Estimated by a model fitted to DFT

Compound; Functional; Remark; W_sep [J/m^2]
tantalum nitride (10-11) (P-6m2)/dititanium nitride (210) interface; surrogate r2SCAN+rVV10; -; 4.05
copper(100)/zirconium diselenide (0001) interface; surrogate r2SCAN+rVV10; this method failed a lab check: work of separation; 1.09
P42/mnm MoO2(100) on Imm2 Cu2SnTe3(101); surrogate r2SCAN+rVV10; -; 0.55
cobalt monoboride (210)/nickel subsulfide (01-12) interface; surrogate r2SCAN+rVV10; -; 2.9
zinc diphosphide (001)/bismuth selenide (0001) interface; surrogate r2SCAN+rVV10; -; 0.35
zirconium silicon sulfide (001)/scandium tantalate (010) interface; surrogate r2SCAN+rVV10; this method failed a lab check: work of separation; 1.09
beryllium(0001) on Si-terminated trivanadium silicide (111); surrogate r2SCAN+rVV10; this method has passed no lab check, and failed one on pairs that react; 3.32
Ti2AlN(0001)/Pt3Si(10-1) interface; surrogate r2SCAN+rVV10; -; 5.01
V(110) on TaN-ended Ta2N(−12−11) (ε-Fe2N structure); surrogate r2SCAN+rVV10; this method has passed no lab check, and failed one on pairs that react; 4.65
tungsten trioxide (001)/calcium orthovanadate (100) interface; surrogate r2SCAN+rVV10; -; 0.63
terbium arsenide (100)/titanium nitride (100) interface; surrogate r2SCAN+rVV10; -; 1.17
zirconium(10-11)/hafnium disulfide (0001) interface; surrogate r2SCAN+rVV10; this method failed a lab check: work of separation; 2.35
titanium aluminide (001)/NiMnSb(111) interface; surrogate r2SCAN+rVV10; -; 3.74
magnesium sulfide (100)/CaGeN2(110) interface; surrogate r2SCAN+rVV10; -; 1.47
CuAu(110)/SrCaSn(100) interface; surrogate r2SCAN+rVV10; this method failed a lab check: work of separation; 1.47
tantalum monoboride (010)/dititanium oxide (01-11) interface; surrogate r2SCAN+rVV10; -; 4.23